Machine-learning estimates, not calculations

With ML-predicted HSE06, we obtain for a complex of the Zn-on-C substitution and Be at a site normally held by Si at nearest-neighbour separation in 4H-SiC (space group P63mc) a complex binding energy, Be_Si(0) + Zn_C(+1) → Be_Si–Zn_C(+1) of 3.01 eV.